Crystal, Space group, Case, Method, Surface energy [J/m2]
MgPd5As, P4/mmm, (210) surface, ML-DFT (r2SCAN), 1.5
C17H9F4N(001), "P-1, triclinic", -, ML-DFT (r2SCAN), 0.0
ordered Cs0.75K2.25CoF6(01-12), "R-3, rhombohedral", -, ML-DFT (r2SCAN), 0.3
In32 Ni1 Pd24 Pt7(011), "P-1, triclinic", -, ML-DFT (r2SCAN), 1.0
Sc5TiAl3, P63/mcm, (10-11) surface, ML-DFT (r2SCAN), 1.6
Sc7 Si2 Te2(001), "Imm2, orthorhombic", -, ML-r2SCAN+rVV10, 1.1
Mg1 Ru2 Te5(100), "Cmc21, orthorhombic", -, ML-r2SCAN+rVV10, 0.8
Ge1 Si1 Te3(11-20), "P-31m, trigonal", -, ML-DFT (r2SCAN), 0.2